orthorhombic Ba2ZnSb2 (110)/trigonal TiS2 (0001), lattice match 2; ML-r2SCAN+rVV10 with HSE06 band edges; valence band step from the substrate to the film: 0.37 eV
melt-quenched amorphous Al0.7Pb0.3O1.35; ML-r2SCAN+rVV10 (remark: a learned potential made the glass); formation energy: -2.69 eV per atom
melt-quenched amorphous B0.7P0.16Ti0.08Cu0.06; ML-r2SCAN (remark: a learned potential made the glass; the modulus is about 15% above a fully relaxed glass's); Young's modulus E: 186 GPa
Gd5Si3 on CdSe(10-10); ML-r2SCAN with HSE06 band edges (remark: this method failed a lab check; 4f levels left out); n-type barrier height: -0.35 eV
AlCl4H4Sb (space group P3c1); ML-HSE06; predicted VBM–CBM gap: 4.84 eV
RuW (space group Pm-3m); ML-r2SCAN, quasi-harmonic to first order; average linear CTE at 300 K (r2SCAN): 6.4 ppm/°C
melt-quenched amorphous silicon magnesium titanium oxynitride (Si0.76Mg0.13Ti0.11O0.955N0.61); ML-HSE06 (remark: a learned potential made the glass); predicted E_gap (incl. tail states): 3.14 eV
InNaTe2 (space group I-42d), neutral sodium monovacancy (V_Na), Na-rich regime; ML-r2SCAN; formation enthalpy: 2.51 eV
Ti3Zn4B4 (space group Immm), neutral Ti vacancy, Ti-rich; ML-r2SCAN; formation enthalpy: 3.73 eV
ML InSe on an Os (0001) electrode; ML-r2SCAN+rVV10; unrelaxed W_sep: 2.15 J m⁻²
a-ZrO2 with an IrRu overlayer; ML-r2SCAN (remark: a learned potential made the glass); rigid work of separation: 2.18 J m⁻²
Cmcm VB(010) on I-43d Cu15Si4(100); ML-r2SCAN+rVV10 (remark: this method failed a lab check); work of separation per unit area: 4.06 J m⁻²